hexagonal Li2MgO2 in P6_3/mmc, (20-21) surface plane, from the bulk band edges / ML-hybrid DFT (HSE06) / valence band maximum below the vacuum level 5.21 eV
orthorhombic CsHoZnTe3 in Cmcm, Hf(Ho), in the growth environment that most promotes this defect / ML-r2SCAN+rVV10 with HSE06 band edges (remark: further charges may be stable) / defect formation energy with EF halfway between the VBM and CBM 0.32 eV